Estimates, from a fitted model

Columns: ML-estimated thermal conductivity [W/(m K)]; ML-estimated melting temperature [K]; ML-estimated characteristic Debye temperature [K]
Sm3Al5Te12 0.82 1269 195
TmSbRu 11.7 1953 267
CeAgSe2 0.97 1582 203
Ta3.6Si0.4 11.6 2699 272
YbAg3Ga10Se18 1.06 1242 213
VWC 35.0 2736 518
HfO5 (Cmcm, No. 63) 3.42 1042 295
Rb4SnTe4 (P-43n, No. 218) 0.56 911 118
TiPdP 5.5 1733 374
IrLaZr (F-43m, No. 216) 3.87 1656 178
HfNiAs 7.2 1898 309
Rb2AlSb2 0.99 980 146
Na3FePb2ClO6 1.39 1016 260
ErCrSb 2.95 1755 243
InSnAl3 65 646 236
Zn2GaO2N 12.9 1873 473